{"compound": "SrGa3", "space_group": "Cmcm", "system": "(131) surface", "method": "ML-r2SCAN", "vacuum work function [eV]": 3.6}
{"compound": "K2NaInAs2", "space_group": "Cmce", "system": "As vacancy", "method": "ML-DD-RSH-CAM", "remark": "further charges may be stable", "ε(+/0) − E_v [eV]": 1.4}
{"compound": "Sr3Be2SnSi2As6O20", "space_group": "C2", "method": "ML-r2SCAN", "electron effective mass [mₑ]": 1.7}
{"compound": "a-Ge₃₅Sb₁₇S₄₈", "method": "ML-r²SCAN+rVV10", "remark": "a learned potential made the glass", "material density [g cm⁻³]": 4.0}
{"compound": "ZrGe₈Si₃Se₂₄(10-1) surface", "space_group": "C2", "system": "from the bulk band edges", "method": "ML-HSE06", "ionization energy [eV]": 6.5}
{"compound": "film of a-Ga₀.₉Pr₀.₁O₁.₀₉N₀.₂₇ on 4H-SiC", "method": "ML-r²SCAN with hybrid band edges", "remark": "a learned potential made the glass; this method failed a lab check; 4f levels left out", "conduction-edge offset (barrier for electrons) [eV]": -0.9}
{"compound": "CuIn5S8", "space_group": "P21", "method": "ML-HSE06", "high-frequency dielectric constant": 5.8}
{"compound": "Ag₂GeSe₂S(010) surface", "space_group": "Cmc2₁", "system": "from the bulk band edges", "method": "ML-HSE06", "ionization energy [eV]": 6.0}